Learned estimates of DFT results for known or invented materials.

ML-r²SCAN+rVV10 with HSE06 band edges run on Cr (110)/molybdite-structured MoO₃ (100) stack finished: n-type Schottky barrier = 0.3 eV